Q: What does ML-r2SCAN give for trigonal YLaGeBr6 (P-31c)?
A: The me* is 8.4 m₀.

Task: estimate the ML-r2SCAN+U result for triclinic Ga8Gd4Ca3Ba9O30 (P1).
Answer: me* 0.47 m₀

Q: What does ML-r2SCAN+rVV10 give for monoclinic HC2Se2OF2 (P2_1/c)?
A: The me* is 1.97 m₀.

Task: estimate the ML-r2SCAN result for triclinic C9H5ClN2O2 (P-1).
Answer: me* 6.5 m₀

Task: estimate the ML-r2SCAN+rVV10 result for orthorhombic CdMgTe2 (Pna2_1).
Answer: me* 0.170 m₀

Q: What does ML-r2SCAN+rVV10 give for orthorhombic BrF2 (Pbcn)?
A: The me* is 2.39 m₀.

Q: What does ML-r2SCAN give for trigonal SiB2O5 (P3_121)?
A: The me* is 0.66 m₀.

Q: What does ML-r2SCAN+rVV10 give for triclinic C10H30N4NiO6 (P-1)?
A: The me* is 24.8 m₀.

Q: What does ML-r2SCAN+rVV10 give for triclinic C15H10Ta2O (P-1)?
A: The me* is 5.7 m₀.

Task: estimate the ML-r2SCAN+U+rVV10 result for monoclinic nickel(II) tetrachloroaluminate (C2/c).
Answer: me* 38 m₀

Task: estimate the ML-r2SCAN+rVV10 result for monoclinic GaBeSiP3 (Cc).
Answer: me* 0.42 m₀

Task: estimate the ML-r2SCAN result for cubic Sr4LiSb3O12 (Im-3m).
Answer: me* 0.40 m₀

Task: estimate the ML-r2SCAN result for cubic MnCo2Se4 (Fd-3m).
Answer: me* 0.78 m₀

Task: estimate the ML-r2SCAN+U result for rhombohedral Ti2NiMgO6 (R3).
Answer: me* 8.1 m₀

Q: What does ML-r2SCAN+rVV10 give for monoclinic Mg3SiPN5 (P2_1/c)?
A: The me* is 0.43 m₀.

Q: What does ML-r2SCAN+U give for triclinic Ga7MnNd8O24 (P-1)?
A: The me* is 9.0 m₀.

Task: estimate the ML-r2SCAN+rVV10 result for monoclinic Ag6In6Te9S4 (C2/c).
Answer: me* 0.219 m₀

Q: What does ML-r2SCAN+rVV10 give for orthorhombic Tc2Rb3Cs3Br14 (P2_12_12_1)?
A: The me* is 11.2 m₀.

Task: estimate the ML-r2SCAN result for monoclinic CuSrSbOSe2 (P2_1/m).
Answer: me* 0.46 m₀

Q: What does ML-r2SCAN+rVV10 give for triclinic C32H36Cl2N4O4Ir (P-1)?
A: The me* is 16.2 m₀.

Q: What does ML-r2SCAN, without spin-orbit coupling, over all directions give for BaDyAuSe3 (Cmcm)?
A: The me* is 0.70 m₀.

Q: What does ML-r2SCAN+rVV10 give for tetragonal ZrTl2Cl5F (I4mm)?
A: The me* is 1.62 m₀.

Task: estimate the ML-r2SCAN+rVV10 result for tetragonal TiLi2Cs2S4 (P4_2/mcm).
Answer: me* 1.74 m₀

Task: estimate the ML-r2SCAN+rVV10 result for triclinic Zn11H13N5 (P-1).
Answer: me* 0.47 m₀